{"compound": "ScTe(10-10)/ZnCN2(110) contact", "method": "ML-r2SCAN+rVV10 with HSE06 band edges", "remark": "this method failed a lab check", "barrier height ΦBn [eV]": 1.83}
{"compound": "V3Sb(100)/BaSe(100) contact", "method": "ML-r2SCAN+rVV10 with HSE06 band edges", "remark": "this method failed a lab check", "barrier height ΦBn [eV]": 0.38}
{"compound": "TaS2(0001)/ZnGa2Se4(100) contact", "method": "ML-r2SCAN+rVV10 with HSE06 band edges", "remark": "this method failed a lab check", "barrier height ΦBn [eV]": 1.25}
{"compound": "TaAs(001)/Si2N2O(110) contact", "method": "ML-r2SCAN+rVV10 with HSE06 band edges", "remark": "this method failed a lab check", "barrier height ΦBn [eV]": 3.47}
{"compound": "Cu6Sn5(100)/LaSF(101) contact, lattice match 3", "method": "ML-r2SCAN+rVV10 with HSE06 band edges", "remark": "this method failed a lab check", "barrier height ΦBn [eV]": 0.04}
{"compound": "body-centered cubic W(110)/BaCO3(001) contact", "method": "ML-r2SCAN+rVV10 with HSE06 band edges", "remark": "this method failed a lab check", "barrier height ΦBn [eV]": 2.37}
{"compound": "CuAu(001)/ZnSe(100) contact", "method": "ML-r2SCAN+rVV10 with HSE06 band edges", "remark": "this method failed a lab check", "barrier height ΦBn [eV]": 1.18}
{"compound": "Fm-3m ScS(100) on Fm-3m SnTe(100)", "method": "ML-r2SCAN+rVV10 with HSE06 band edges", "remark": "this method failed a lab check", "barrier height ΦBn [eV]": -0.13}
{"compound": "CuAu3(110)/zinc-blende BN(110) contact", "method": "ML-r2SCAN+rVV10 with HSE06 band edges", "remark": "this method failed a lab check", "barrier height ΦBn [eV]": 2.63}
{"compound": "Pm-3n Nb3Pt(100) on Pna21 MgGeN2(100)", "method": "ML-r2SCAN+rVV10 with HSE06 band edges", "remark": "this method failed a lab check", "barrier height ΦBn [eV]": 1.57}
{"compound": "Co2FeAl(110)/Zr3GeO8(101) contact", "method": "ML-r2SCAN+rVV10 with HSE06 band edges", "remark": "this method failed a lab check", "barrier height ΦBn [eV]": 1.96}
{"compound": "P63/mmc Tl(10-11) on P212121 As2O5(101)", "method": "ML-r2SCAN+rVV10 with HSE06 band edges", "remark": "this method failed a lab check", "barrier height ΦBn [eV]": 0.50}
{"compound": "Co2FeAl(100)/SrZn2P2(10-11) contact", "method": "ML-r2SCAN+rVV10 with HSE06 band edges", "remark": "this method failed a lab check", "barrier height ΦBn [eV]": 0.44}
{"compound": "CrB4(100)/Cu2ZnSiS4(110) contact", "method": "ML-r2SCAN+rVV10 with HSE06 band edges", "remark": "this method failed a lab check", "barrier height ΦBn [eV]": 1.50}
{"compound": "PtSi(011)/NaBr(100) contact", "method": "ML-r2SCAN+rVV10 with HSE06 band edges", "remark": "this method failed a lab check", "barrier height ΦBn [eV]": 2.34}
{"compound": "ZrTe2(0001)/BiGaO3(001) contact", "method": "ML-r2SCAN+rVV10 with HSE06 band edges", "remark": "this method failed a lab check", "barrier height ΦBn [eV]": 0.84}
{"compound": "Ni3Ge(100)/GaSe(0001) (P63/mmc) contact", "method": "ML-r2SCAN+rVV10 with HSE06 band edges", "remark": "this method failed a lab check", "barrier height ΦBn [eV]": 0.71}
{"compound": "Pm-3m ZrRh3(100) on P4/nmm CaHCl(001)", "method": "ML-r2SCAN+rVV10 with HSE06 band edges", "remark": "this method failed a lab check", "barrier height ΦBn [eV]": 1.64}
{"compound": "Cu(110)/GeS(100) contact", "method": "ML-r2SCAN+rVV10 with HSE06 band edges", "remark": "this method failed a lab check", "barrier height ΦBn [eV]": 0.71}
{"compound": "Ta(100)/Ag2BaS2(10-11) contact", "method": "ML-r2SCAN+rVV10 with HSE06 band edges", "remark": "this method failed a lab check", "barrier height ΦBn [eV]": -0.09}
{"compound": "V(100)/KInTe2(100) contact", "method": "ML-r2SCAN+rVV10 with HSE06 band edges", "remark": "this method failed a lab check", "barrier height ΦBn [eV]": 0.11}
{"compound": "PtGe2(101)/Nd2O2Se(01-11) contact", "method": "ML-r2SCAN+rVV10 with HSE06 band edges", "remark": "this method failed a lab check; 4f levels left out", "barrier height ΦBn [eV]": 1.42}
{"compound": "P-6m2 WN(10-10) on F-43m TiCoSb(110)", "method": "ML-r2SCAN+rVV10 with HSE06 band edges", "remark": "this method failed a lab check", "barrier height ΦBn [eV]": 0.50}
{"compound": "Fm-3m TiN(100) on Fm-3m SrF2(111)", "method": "ML-r2SCAN+rVV10 with HSE06 band edges", "remark": "this method failed a lab check", "barrier height ΦBn [eV]": 1.64}
{"compound": "TiAl(101)/Ca4Al6O13(100) contact", "method": "ML-r2SCAN+rVV10 with HSE06 band edges", "remark": "this method failed a lab check", "barrier height ΦBn [eV]": 1.38}
{"compound": "Pt(111)/MnTe(0001) contact", "method": "ML-r2SCAN+rVV10 with HSE06 band edges", "remark": "this method failed a lab check", "barrier height ΦBn [eV]": 1.10}
{"compound": "Im-3m W(110) on Pm-3m KMnF3(100)", "method": "ML-r2SCAN+rVV10 with HSE06 band edges", "remark": "this method failed a lab check", "barrier height ΦBn [eV]": 3.03}
{"compound": "Pd(111)/LaP(100) contact", "method": "ML-r2SCAN+rVV10 with HSE06 band edges", "remark": "this method failed a lab check", "barrier height ΦBn [eV]": -0.28}
{"compound": "CrB(010)/BaSnF6(10-10) contact", "method": "ML-r2SCAN+rVV10 with HSE06 band edges", "remark": "this method failed a lab check", "barrier height ΦBn [eV]": 1.13}
{"compound": "Au(111)/MgGeP2(100) contact", "method": "ML-r2SCAN+rVV10 with HSE06 band edges", "remark": "this method failed a lab check", "barrier height ΦBn [eV]": 1.24}
{"compound": "rock-salt NbN(100)/tetragonal PbTiO3(100) contact", "method": "ML-r2SCAN+rVV10 with HSE06 band edges", "remark": "this method failed a lab check", "barrier height ΦBn [eV]": 0.20}
{"compound": "TaRu(110)/Ca2SnO4(111) contact", "method": "ML-r2SCAN+rVV10 with HSE06 band edges", "remark": "this method failed a lab check", "barrier height ΦBn [eV]": 0.56}